Machine-learning estimates, not calculations

Within estimated r2SCAN+rVV10, P4/mmm CoPt(101) on P63/mmc TiSe(10-10) is found to have an interfacial work of separation of 2.4 J/m2.